- Sc6Zr5Si(100) surface [Cmmm, #65]: ML-r2SCAN meta-GGA half the trace of the surface stress tensor (tensile positive) 1.23 N/m
- Li4CuP(101) surface [P4/mcc, #124]: ML-r2SCAN meta-GGA half the trace of the surface stress tensor (tensile positive) 0.55 N/m
- ZrNb2(311) surface [Fd-3m, #227]: ML-r2SCAN meta-GGA half the trace of the surface stress tensor (tensile positive) 1.99 N/m
- CrTiTaO6(101) surface [P-421m, #113]: ML-r²SCAN+U half the trace of the surface stress tensor (tensile positive) -0.53 N/m
- Cs4Fe2O5(010) surface [P21/c, #14]: ML-r²SCAN+U half the trace of the surface stress tensor (tensile positive) 0.47 N/m
- Sc4SbP2(100) surface [Cmcm, #63]: ML-r²SCAN+rVV10 half the trace of the surface stress tensor (tensile positive) 0.64 N/m
- NiZn3(011) surface [Pmmm, #47]: ML-r2SCAN meta-GGA half the trace of the surface stress tensor (tensile positive) 2.10 N/m
- Li2ZrTe3(40-1) surface [C2/m, #12]: ML-r²SCAN+rVV10 half the trace of the surface stress tensor (tensile positive) 0.29 N/m
- nickel tungsten oxide (NiWO4) [Pc, #7], (010) surface plane: ML-r²SCAN+U half the trace of the surface stress tensor (tensile positive) 0.94 N/m
- Ba3O4(010) surface [Pbam, #55]: ML-r2SCAN meta-GGA half the trace of the surface stress tensor (tensile positive) 0.59 N/m
- Sc10BeIn8Co(012) surface [I212121, #24]: ML-r2SCAN meta-GGA half the trace of the surface stress tensor (tensile positive) 1.13 N/m
- SnBi2Pd4Au3(10-11) surface [P63/mmc, #194]: ML-r2SCAN meta-GGA half the trace of the surface stress tensor (tensile positive) 1.30 N/m
- ScGaGe(10-14) surface [P63/mmc, #194]: ML-r2SCAN meta-GGA half the trace of the surface stress tensor (tensile positive) 2.48 N/m
- FeV2O6(110) surface [P-1, #2]: ML-r²SCAN+U half the trace of the surface stress tensor (tensile positive) 1.07 N/m
- Ac2CuO4(010) surface [Cmce, #64]: ML-r2SCAN meta-GGA half the trace of the surface stress tensor (tensile positive) 2.05 N/m
- ErCrS3 [Pnma], (101) surface: ML-r2SCAN meta-GGA half the trace of the surface stress tensor (tensile positive) 0.81 N/m
- CeCu2Sn2 [I4/mmm], (101) surface: ML-r2SCAN meta-GGA half the trace of the surface stress tensor (tensile positive) 0.59 N/m
- BaNiSn2 [Cmcm], (001) surface: ML-r2SCAN meta-GGA half the trace of the surface stress tensor (tensile positive) 0.85 N/m
- Ca5P4(001) surface [Pnma, #62]: ML-r²SCAN+rVV10 half the trace of the surface stress tensor (tensile positive) -0.20 N/m
- Ba2TiS4 [Ama2], (010) surface: ML-r²SCAN+rVV10 half the trace of the surface stress tensor (tensile positive) 0.25 N/m
- Ni2ScSn(110) surface [Fm-3m, #225]: ML-r2SCAN meta-GGA half the trace of the surface stress tensor (tensile positive) 2.56 N/m
- Na3Mn2TeO6(10-1) surface [C2/m, #12]: ML-r²SCAN+U half the trace of the surface stress tensor (tensile positive) 1.41 N/m
- bismuth diselenide (BiSe2) [P4/nmm, #129], (001) surface plane: ML-r²SCAN+rVV10 half the trace of the surface stress tensor (tensile positive) 0.27 N/m
- orthorhombic dicalcium stannide(001) surface: ML-r2SCAN meta-GGA half the trace of the surface stress tensor (tensile positive) 0.03 N/m